crystalline Si3Sn on top of amorphous HfO2, interfacial oxygen 2 nm⁻² by ML-r²SCAN (remark: a learned potential made the glass; this method failed a lab check) => effective gate work function φm,eff 3.83 eV
Y3Ta on top of amorphous ZrO2 by ML-r²SCAN (remark: a learned potential made the glass; this method failed a lab check) => effective gate work function φm,eff 3.57 eV
PdV on top of amorphous ZrO2, interfacial oxygen 2 nm⁻² by ML-r²SCAN (remark: a learned potential made the glass; this method failed a lab check) => effective gate work function φm,eff 4.16 eV
Pd3Sr on top of amorphous Al2O3 by ML-r²SCAN (remark: a learned potential made the glass; this method failed a lab check) => effective gate work function φm,eff 3.90 eV